This document contains no calculations or measurements, only machine-learned estimates of what each named method would give. Some random noise has been added.

Note that the ML-HSE06 pair binding energy for the Sc interstitial paired with the Cr-on-Ti substitution at nearest-neighbour distance in rutile TiO2 (remark: all defects neutral) is 2.9 eV.
For one Mg atom in place of a host Hf atom as a nearest neighbour of the V_O defect in hafnon, HfSiO4, the binding energy (energy released when two neutral defects form a neutral pair) at the ML-HSE06 level of theory is 5.8 eV.
With the ML-HSE06 functional, the defect binding energy (pair and separate parts all uncharged, positive means bound) for Sb at a site normally held by Zn in the first coordination shell of an interstitial Na atom in zinc-blende ZnTe works out to 0.9 eV.
In ML-HSE06, the pair stabilization energy (energy saved by combining two neutral defects into a neutral complex) associated with the nearest-neighbour configuration of one Co atom in place of a host Ga atom and substitutional Be on the Ga site in GaP is -0.15 eV.
Using ML-HSE06, we find that the neutral binding energy (referenced to the two isolated neutral defects, positive if pairing is favoured) for a defect pair in Si2N2O with the Ta_i defect next to Co substituting for Si is 6.46 eV.
System: one Re atom in place of a host Si atom immediately neighbouring the O vacancy in orthorhombic Si2N2O; functional: ML-HSE06; neutral-pair binding energy (positive when the pair is more stable than its separate neutral parts): 3.4 eV.
The ML-HSE06 data give the complex binding energy (sum of the two neutral formation energies minus that of the neutral pair) for substitutional Zr on the W site and the As_S substitutional defect side by side in monolayer WS2 as 0.80 eV.
The value we adopt for the ML-HSE06 defect-pair binding energy (all species neutral, positive for attraction) of Sn at a site normally held by Y as a nearest neighbour of interstitial vanadium in bixbyite Y2O3 is about 1.7 eV.
If ML-HSE06 is used for the Bi-on-O substitution and an extra Cu atom between lattice sites side by side in bixbyite Sc2O3 (remark: all defects neutral), the resulting binding energy is about 3.66 eV.
ML-HSE06 predicts the neutral-pair binding energy (positive when the pair is more stable than its separate neutral parts) for As at a site normally held by O with a vacancy on the O sublattice as its nearest neighbour in CeO2 (Fm-3m) to be 1.62 eV.
This section concerns a single Re atom replacing W with Br occupying one Se site as its nearest neighbour in monolayer WSe2, whose pair binding strength (energy by which the neutral pair lies below its separate neutral constituents) in ML-HSE06 is 1.27 eV.
The pair stabilization energy (energy saved by combining two neutral defects into a neutral complex) for interstitial Ti in the first coordination shell of the S interstitial in In2O3, according to ML-HSE06, is about 3.6 eV.
